At the ML-r2SCAN meta-GGA level, Nd2Os2O7 (Fd-3m) (remark: without LO-TO splitting) shows an ω_max(Γ) of 690 cm-1.